compound	functional	interface energy [J/m²]
Ir2P/Ga2AsP(001) Schottky junction	ML-r²SCAN	0.85
YSn3/InGaP2(001) Schottky junction	ML-r²SCAN	-0.10
NbAl3 on Si(110)	ML-r²SCAN	1.24
TaC/N-terminated diamond(100) Schottky junction	ML-r²SCAN	3.53
Au/InGaAs2(110) Schottky junction	ML-r²SCAN	0.50
ScCo/GaN(0001) Schottky junction	ML-r²SCAN	0.81
CuGa2/H-terminated diamond(111) Schottky junction	ML-r²SCAN	-0.30
NiGa on Cd2SeTe(110)	ML-r²SCAN	0.96
TiB on AlSb(110)	ML-r²SCAN	1.41
CuGa2/GaSb(100) Schottky junction	ML-r²SCAN	0.67
NbB/AlN(0001) Schottky junction	ML-r²SCAN	3.06
ZrRu2/3C-SiC(100) Schottky junction	ML-r²SCAN	1.41
Hf2Au/AlSb(001) Schottky junction	ML-r²SCAN	0.70
VIr3 on Si(001), with segregated S	ML-r²SCAN	-0.10
Mg3La/InP(110) Schottky junction	ML-r²SCAN	-1.25
HfGa3/InAs(100) Schottky junction	ML-r²SCAN	0.77
NiSb2/SiGe(100) Schottky junction	ML-r²SCAN	0.74
LaOs2 on AlSb(001)	ML-r²SCAN	-0.58
Zn/diamond(111) Schottky junction	ML-r²SCAN	3.29
ScNi/AlN(000-1) Schottky junction	ML-r²SCAN	1.44
ZrBi/InGaP2(001) Schottky junction	ML-r²SCAN	-0.14
AuCu3/AlN(10-10) Schottky junction	ML-r²SCAN	2.15
VRh3/CdS(0001) Schottky junction	ML-r²SCAN	0.76
Y5Ge3 on AlN(000-1)	ML-r²SCAN	1.57